Surrogate-model predictions

[surrogate HSE] zinc-blende gallium monoarsenide (#216), Ge–P defect pair (Ge_Ga–P_As): complex binding energy (positive = bound) for (Ge_Ga–P_As)¹⁺ formed from Ge_Ga¹⁺ + P_As⁰ = -0.02 eV
[estimated HSE] diamond cubic Si (Fd-3m), interstitial Fe next to interstitial Mn: complex binding energy (positive = bound) for neutral pair from neutral constituents = 0.57 eV
[ML-HSE] α-quartz silicon(IV) oxide, F–Cu defect pair (F_O–Cuᵢ) (remark: shallow levels aren't counted): transition level ε(2+/3+) measured from the VBM = 0.61 eV
[surrogate HSE] wurtzite zinc monoxide (#186), As–Be defect pair (As_O–Be_Zn): complex binding energy (positive = bound) for neutral pair from neutral constituents = 0.74 eV
[surrogate HSE] 2H-aluminium nitride, vanadium in an interstitial position neighboring vanadium in an interstitial position (remark: shallow levels aren't counted): transition level ε(4+/5+) measured from the VBM = 0.68 eV
[estimated HSE] monoclinic hafnium dioxide, Ba–Br defect pair (Ba_Hf–Br_O): complex binding energy (positive = bound) for Fermi level at the host's own trapped hole's level = 0.88 eV
[surrogate HSE] α-quartz germanium oxide, Co–Na defect pair (Coᵢ–Naᵢ) (remark: shallow levels aren't counted): transition level ε(0/2+) measured from the VBM = 3.91 eV
[ML-HSE] theta-aluminium oxide, Se–Fe defect pair (Se_O–Feᵢ): complex binding energy (positive = bound) for (Se_O–Feᵢ)⁴⁺ formed from Se_O²⁺ + Feᵢ²⁺ = -1.08 eV